HgTl3NbPSe7 exhibits an ML-estimated bulk modulus B of 35.5 GPa.
Y15S22 exhibits an ML-estimated bulk modulus B of 63 GPa.
ILaZr exhibits an ML-estimated bulk modulus B of 51 GPa.
Ba0.2Pb0.8O exhibits an ML-estimated bulk modulus B of 32.4 GPa.
Ni2GeS4 exhibits an ML-estimated bulk modulus B of 95 GPa.
Sr9Mn7Te9O15 exhibits an ML-estimated bulk modulus B of 114 GPa.
Sr0.6Sm0.4 exhibits an ML-estimated bulk modulus B of 16.8 GPa.